Approximate values: calculated results with some random noise added.

In the case of the complex formed by oxygen on the nitrogen site and yttrium on the aluminum site in AlN, the binding energy (neutral pair from neutral constituents, energy cost of separating the pair) from approximate HSE06 is 1.38 eV.
In the approximate HSE06 description of the complex formed by boron on the magnesium site and a hydrogen interstitial defect in MgO, the metastable (+1/0) donor level below the conduction band is 4.4 eV.
Using approximate r²SCAN, we find that the minimum energy found with respect to the nearest pair for charge -1 and defect–defect distance 4.52 Å for the complex formed by a boron substitutional and a carbon substitutional in Si is about -0.6 eV.
The metastable (+2/+1) double donor level below the conduction band obtained with approximate HSE06 for the complex formed by carbon on the oxygen site and tin on the indium site in bixbyite In2O3 is 0.1 eV.
The approximate r²SCAN with HSE06 band edges functional places the ΦBn for the VSi2/Ge(110) interface at 0.11 eV.
The approximate r²SCAN+rVV10 result for the Wad (unrelaxed) of a Ru(10-10) contact to 1L PdSe2 (remark: the sheet didn't stay whole) is about 4.18 J/m^2.
Going by approximate r²SCAN, the metastable (+5/+4) transition level above the valence band for C on O's site next to interstitial H in bixbyite In2O3 (Ia-3) (remark: the host may rearrange around C_O–H_i(+5); C_O–H_i(+5) may not be converged) should be about 0.78 eV.
In this work, the (+2/+1) double donor level above the valence band for the complex formed by gallium on the indium site and titanium on the indium site in cubic In2O3 at the approximate HSE06 level is 0.44 eV.
In approximate r²SCAN+rVV10, the W_sep associated with P63/mmc Nd(0001) with a Fd-3m LaNi2(111) overlayer is about 2.5 J/m^2.
Q: What is the approximate HSE06 binding energy (neutral pair from neutral constituents, energy cost of separating the pair) for the complex formed by arsenic on the silicon site and an oxygen vacancy in alpha-quartz SiO2 (P3221)? A: about 2.65 eV.
Estimated binding energy (Na_Cd′ + V_Cd′′ ⇌ (Na_Cd-V_Cd)′′′, energy cost of separating the pair) for the complex formed by sodium on the cadmium site and a cadmium vacancy in CdTe (approximate HSE06): -0.63 eV.
The approximate r²SCAN value of the metastable (-2/-3) triple acceptor level above the valence band for B on Si's site next to P on Si's site in β-Si3N4 (P63/m) is about 5.0 eV.
We consider monolayer PtSe2 on Cu3Au(111) (remark: this method failed a lab check: a barrier's change between two contacts, against spectra), for which the approximate r²SCAN+rVV10 with HSE06 band edges ΦBp is 0.74 eV.
